Ag4O5W (I4) / ML-HSE06 / estimated electronic band gap 2.03 eV
a-Ge–As–Se (32 at.% Ge, 8 at.% As and 60 at.% Se) / ML-r2SCAN+rVV10 (remark: a learned potential made the glass) / density 4.33 g cm⁻³
amorphous In74Zn14N12 oxide / ML-r2SCAN with HSE06's shift (remark: a learned potential made the glass; this method failed a lab check) / estimated optical band gap (Tauc) 2.22 eV
bilayer ThTe2 / ML-r2SCAN+rVV10 (remark: this method failed a lab check) / separation work 0.255 J m-2
amorphous hafnium indium oxide (In/(Hf+In) = 0.3) / ML-r²SCAN (remark: a learned potential made the glass) / static dielectric constant 18.4
B4S7Zn (C2) / ML-r²SCAN / ε_∞ (r2SCAN) 6.32
ordered CaSe0.5S0.5 (Pna2_1) / ML-r²SCAN / Tr(κ_L)/3 of the isotopically pure material at 300 K (BTE, r2SCAN functional) 4.0 W/m-K
CoNi7Pd8 (R-3m) / ML-r²SCAN / bulk modulus K 191 GPa
As2Pb2S5 (Pca2_1) / ML-r²SCAN / m_h* 1.40 m0
Br4Cs2O2Ru (I4/mmm) / ML-r2SCAN+rVV10 / m_h* 2.33 m0
Y3Ge4 (001) deposited on SrMg2Bi2 (10-11) / ML-r2SCAN+rVV10 (remark: this method failed a lab check) / interface separation energy 0.97 J m-2
BaLa2P (R3m) / ML-r2SCAN+rVV10 / ΔH_f -0.86 eV/atom